Neural-network predictions for possibly hypothetical materials (not first-principles results).

Task: estimate the ML-r²SCAN result for 94.8SiO2-4.2Bi2O3-1TiO2 glass (mol%) (remark: a learned potential made the glass).
Answer: zero-frequency dielectric constant 4.49

Task: estimate the ML-r²SCAN result for Ti₆Ru₅As (No. 65).
Answer: estimated Eg 0.00 eV

Q: What does ML-r2SCAN+rVV10 with HSE06 band edges give for the Pd(111)–1L-PbI₂ interface (remark: this method failed a lab check)?
A: The electron barrier height is 0.66 eV.

Q: What does ML-HSE06 give for CuIn₅Se₈ (No. 5)?
A: The estimated Eg is 1.04 eV.

Q: What does ML-r²SCAN give for amorphous Ge84Ta16 oxynitride with 23% N (remark: a learned potential made the glass)?
A: The formation energy per atom is -1.84 eV per atom.

Task: estimate the ML-RPBE result for a Ba₂LaY₃Zn₂S₁₀(011) slab (No. 62).
Answer: DFT-RPBE adsorption energy E_ads of O 0.73 eV

Task: estimate the ML-r²SCAN result for SrRh₆P₄ (No. 187).
Answer: bare plasma frequency ωpl 2.95 eV

Q: What does ML-r2SCAN+rVV10 give for SrScN (No. 156)?
A: The formation energy is -1.13 eV per atom.